Machine-learning estimates for materials that may not exist.

compound, space group, system, functional, remark, result
hexagonal TlW2C, P6_3/mmc, -, ML-r2SCAN, -, predicted Eg 0.00 eV
rhombohedral Sb (antimony), R-3m, Ge in dilute solid solution, ML-r²SCAN+rVV10, -, E_sol relative to the pure solute element 0.27 eV
amorphous SiO2–HfO2 dielectric stack incorporating a layer of Pa–Zr–O with cation fractions of 75% Pa and 25% Zr, -, -, ML-r2SCAN, a learned potential made the glass; this method failed a lab check; the HfO2 is largely crystalline, gate threshold voltage shift -0.163 V
CsRbPbSn, C2/c, -, ML-r²SCAN+rVV10, -, conduction-band effective mass 0.51 m_e
Re in Ni at 500 K, -, -, ML-r2SCAN, -, free energy of grain boundary segregation -0.15 eV
Pd2GePtAl4, Amm2, -, ML-r2SCAN, -, predicted Eg 0.00 eV
C11H12N2O4S, P-1, -, ML-HSE06, -, high-frequency dielectric constant ε∞ 2.92
hexagonal NaH (sodium hydride), P6_3/mmc, -, ML-r2SCAN, -, shear modulus 16.4 GPa
PdZn/c-BN(001), -, -, ML-r²SCAN with HSE06 band edges, this method failed a lab check, n-type barrier height 3.25 eV
Pt3Sn(111) on MgCO3(10−14) (calcite structure), -, -, ML-r²SCAN+rVV10 with HSE06 band edges, -, n-type barrier height 3.33 eV
amorphous Ge41Se21Te38, -, -, ML-r2SCAN, a learned potential made the glass, static dielectric constant ε0 21.6
cubic Fe5B3, Im-3m, (211) surface plane, ML-r2SCAN, -, electron work function 4.62 eV